Values estimated by a neural network for real and hypothetical materials

ML-DFT-r2SCAN run on Y6MoO12 (space group R-3) finished: optical permittivity ε_opt = 4.5
ML-r2SCAN+U and HSE06 run on AlCr(BSe3)2 (space group R-3) finished: optical permittivity ε_opt = 8
ML-r2SCAN and PBEsol+U run on MnAg5Bi2BTeS7 (space group P21/c) finished: optical permittivity ε_opt = 11
ML-DFT-r2SCAN run on calcium telluride (space group Fm-3m) finished: r2SCAN-calculated ε_inf = 5.9
ML-DFT-r2SCAN run on CaCuF4 (space group C2) finished: optical permittivity ε_opt = 2.5
ML-DFT-r2SCAN run on neodymium scandate (space group P6322) finished: r2SCAN-calculated ε_inf = 4.2
ML-DFT-r2SCAN run on ScNb2Zn3SbN8 (space group P-1) finished: r2SCAN-calculated ε_inf = 7.0
ML-DFT-r2SCAN run on CsLi2Rb2ScF8 (space group P-3m1) finished: optical permittivity ε_opt = 2.1
ML-DFT-r2SCAN run on Pr2O3 (space group Fdd2) finished: optical permittivity ε_opt = 4.2
ML-r2SCAN and HSE06 run on Ta3NbZn8BrO16F3 (space group Cm) finished: optical permittivity ε_opt = 3.7
ML-r2SCAN and r2SCAN+rVV10 run on boron antimonide (space group F-43m) finished: optical permittivity ε_opt = 11
ML-r2SCAN and r2SCAN+rVV10 run on BeZn3Te4 (space group I-42m) finished: optical permittivity ε_opt = 7.6